Approximate values: calculated results with some random noise added.

In the approximate r2SCAN description of Be migration by the vacancy mechanism in CdTe (F-43m, zinc-blende, on Cd's site, paired with a vacancy of Cd, charge -2) (remark: The lowest form's or the saddle's largest moves, in the smaller cell and then in HSE06, add up to over 0.8 Å, so HSE06's value is less sure), the migration barrier for 3D diffusion is 1.6 eV.
Q: What is the approximate r2SCAN barrier to migration along the (0 0 1) plane for Ge hopping between interstitial positions in hexagonal La2O3 (No. 164, q=0) (remark: The lowest form's or the saddle's largest moves, in the smaller cell and then in HSE06, add up to over 0.8 Å, so HSE06's value is less sure)? A: about 0.92 eV.
We consider Zr migration by the interstitial mechanism in Ga2O3 (C2/m, β-phase, charge +4) (remark: In r2SCAN a form with the displaced host atom further from the guest, or the host further rearranged, lies up to 0.2 eV below the lowest compact form), for which the approximate r2SCAN ΔE_m ([0 1 0] direction) is about 1.52 eV.
We report the approximate r2SCAN barrier to migration along the (0 0 1) plane for Cr migration by the interstitial mechanism in ZnO (P63mc, wurtzite, charge +3, unpaired electrons: 3) as about 1.16 eV.
Modelling Hf hopping between interstitial positions in zinc-blende ZnSe (No. 216, q=+2) with approximate r2SCAN, one finds that the migration barrier for 3D diffusion is about 0.26 eV.
Approximate r2SCAN | the Ag–vacancy pair moving on the Ni sublattice in fluorite-type NiSi2 (No. 225) (remark: In r2SCAN the search met a form with two or more host atoms on other elements' sites, 3.2 eV under the path's top) | migration barrier for 3D diffusion | about 3.40 eV
What does approximate HSE06 give for the ΔE_m ([0 1 0] direction) of P migration by the interstitial mechanism in Ga2O3 (C2/m, β-phase, charge +3)? about 2.13 eV.
Note on Cl migration by the interstitial mechanism in SiC (F-43m, 3C, charge -1) (remark: At the lowest form or the saddle a carrier is only weakly bound, and spreads over much of the supercell): migration barrier for 3D diffusion with approximate HSE06 is about 1.71 eV.
[approximate r2SCAN] The migration barrier for 3D diffusion for W migration by the interstitial mechanism in ZnSe (F-43m, zinc-blende, charge +3, unpaired electrons: 3) is about 1.5 eV.
If approximate HSE06 is used for B hopping between interstitial positions in orthorhombic YF3 (No. 62, q=+3), the resulting ΔE_m ([0 1 0] direction) is 1.6 eV.
In the approximate HSE06 description of Cu migration by the interstitial mechanism in BeO (P63mc, wurtzite, charge +1), the barrier to migration along the (0 0 1) plane is 0.2 eV.
Modelling F hopping between interstitial positions in zircon-type ZrSiO4 (No. 141, q=-1) with approximate HSE06, one finds that the ΔE_m ([0 0 1] direction) is about 0.18 eV.
The approximate r2SCAN data give the migration barrier for 3D diffusion for the Ca–vacancy pair moving on the Zn sublattice in zinc-blende ZnS (No. 216, q=-2) (remark: The r2SCAN search in 216 sites also met a path whose top is at only about 1.3 eV) as about 1.83 eV.
The table lists the approximate r2SCAN migration barrier for 3D diffusion for W hopping between interstitial positions in bixbyite Sc2O3 (No. 206, q=+6) (remark: r2SCAN's barrier changed by -1.05 eV from the smaller supercell to the larger, so it may not be converged in the cell's size; In r2SCAN a form with the displaced host atom further from the guest, or the host further rearranged, lies up to 1.3 eV below the lowest compact form) as about 2.29 eV.
